Properties predicted by machine learning for materials that may not exist (not calculations)

Calculations on ScPtZn$_{11}$ in C2/m with ML-r2SCAN meta-GGA yield a transverse contraction ratio of 0.31. With ML-r2SCAN+rVV10 shifted to the HSE06 gap, we obtain for B$_{6}$H$_{6}$AgNO$_{2}$ in Cc a limiting efficiency of a 0.5-micrometre-thick solar cell based on the direct absorption spectrum of 0 %.